Estimates for ideal, clean interfaces

According to ML-predicted r2SCAN+rVV10, a film of C15 YPt2(110) on orthorhombic PtO2(010) (remark: this method failed a lab check: work of separation) has a work of interfacial separation of 4.81 J/m². At the ML-predicted r2SCAN+rVV10 level, a film of hexagonal Co(0001) on rhombohedral Ti8C5(0001) shows a work of interfacial separation of 4.91 J/m². According to ML-predicted r2SCAN+rVV10, a film of hexagonal GaS(0001) on hexagonal LiO(0001) has a work of interfacial separation of 0.37 J/m². According to ML-predicted r2SCAN+rVV10, a film of cubic RuAl(100) on spinel ZnRh2O4(100) (remark: this method failed a lab check: work of separation) has a work of interfacial separation of 3.57 J/m². At the ML-predicted r2SCAN+rVV10 level, P42/mnm TaO2(100) on P-3m1 PtSe2(0001) shows a work of interfacial separation of 0.28 J/m². At the ML-predicted r2SCAN+rVV10 level, Pm-3m YbHg(100) on Cmmm Nb5B6(010) shows a work of interfacial separation of 2.87 J/m². At the ML-predicted r2SCAN+rVV10 level, a film of cubic CoSi(100) on tetragonal CdGeAs2(110) (remark: this method failed a lab check: work of separation) shows a work of interfacial separation of 1.5 J/m². At the ML-predicted r2SCAN+rVV10 level, a film of cubic CoAl(100) on pyrite-type PdAs2(100) shows a work of interfacial separation of 3.47 J/m². According to ML-predicted r2SCAN+rVV10, a film of pyrochlore La2Sn2O7(100) on rock-salt TmN(100) has a work of interfacial separation of 1.39 J/m². According to ML-predicted r2SCAN+rVV10, a film of tetragonal Mn3Ga(001) on A15 Cr3Si(110) has a work of interfacial separation of 4.75 J/m². At the ML-predicted r2SCAN+rVV10 level, a film of orthorhombic Ti3B4(001) on hexagonal K3Sb(0001) (remark: this method failed a lab check: work of separation) shows a work of interfacial separation of 0.74 J/m². At the ML-predicted r2SCAN+rVV10 level, a film of cubic NaCl(110) on perovskite YCrO3(001) shows a work of interfacial separation of 1.22 J/m². According to ML-predicted r2SCAN+rVV10, a film of rock-salt PaAs(100) on B2 TiTc(100) has a work of interfacial separation of 4.37 J/m². At the ML-predicted r2SCAN+rVV10 level, Cmcm NiB(010) on Fd-3m MgRh2O4(100) (remark: this method failed a lab check: work of separation) shows a work of interfacial separation of 2.62 J/m². According to ML-predicted r2SCAN+rVV10, a film of γ′-Cu3Al(021) on bcc Cr(110) has a work of interfacial separation of 3.54 J/m². According to ML-predicted r2SCAN+rVV10, a film of hexagonal Zr(0001) on tetragonal ZnGeAs2(100) (remark: this method failed a lab check: work of separation) has a work of interfacial separation of 2.92 J/m². At the ML-predicted r2SCAN+rVV10 level, Pd(111) on YTaO4(−111) (M′-fergusonite structure) (remark: this method failed a lab check: a work of adhesion's change between two substrates) shows a work of separation (WoS) of 1.12 J/m². According to ML-predicted r2SCAN+rVV10, a film of hexagonal Hf5Si3(10-11) on TiSi2(111) (Fddd) has a work of interfacial separation of 3.39 J/m². At the ML-predicted r2SCAN+rVV10 level, a film of orthorhombic YFeO3(110) on hexagonal GaN(10-10) shows a work of interfacial separation of 2.17 J/m². At the ML-predicted r2SCAN+rVV10 level, a film of tetragonal Ta2B(211) on cubic CsF(100) (remark: this method failed a lab check: work of separation) shows a work of interfacial separation of 0.81 J/m². According to ML-predicted r2SCAN+rVV10, a film of hcp Os(0001) on A15 Nb3Te(100) has a work of interfacial separation of 4.42 J/m². At the ML-predicted r2SCAN+rVV10 level, a film of L21 Co2MnAl(110) on hexagonal Nb2GaC(0001) shows a work of interfacial separation of 4.76 J/m². According to ML-predicted r2SCAN+rVV10, a film of cubic Si(110) on cubic GaN(110) has a work of interfacial separation of 2.68 J/m². At the ML-predicted r2SCAN+rVV10 level, a film of rhombohedral CaCN2(01-12) on half-Heusler YNiSb(110) shows a work of interfacial separation of 1.05 J/m². According to ML-predicted r2SCAN+rVV10, a film of SiC(110) (F-43m) on cubic GeTe(110) has a work of interfacial separation of 2.13 J/m². According to ML-predicted r2SCAN+rVV10, a film of cubic RhSi(100) on tetragonal Co2B(101) has a work of interfacial separation of 3.68 J/m². At the ML-predicted r2SCAN+rVV10 level, a film of tetragonal Pd4Se(110) on tetragonal Sn(100) shows a work of interfacial separation of 3.01 J/m². At the ML-predicted r2SCAN+rVV10 level, a film of kesterite Cu2ZnSnS4(100) on α-CdP2(110) shows a work of interfacial separation of 0.75 J/m². According to ML-predicted r2SCAN+rVV10, Fm-3m LaS(100) on Im-3m Nb(100) has a work of interfacial separation of 1.91 J/m². According to ML-predicted r2SCAN+rVV10, a film of hexagonal SrPd5(11-21) on hexagonal LiPd(10-10) has a work of interfacial separation of 2.62 J/m². At the ML-predicted r2SCAN+rVV10 level, P4/nmm TaMoN(001) on I4/m Nb5Se4(110) shows a work of interfacial separation of 1.22 J/m². At the ML-predicted r2SCAN+rVV10 level, P-3m1 Ta2C(01-11) on Fd-3m SrPd2(110) shows a work of interfacial separation of 2.88 J/m².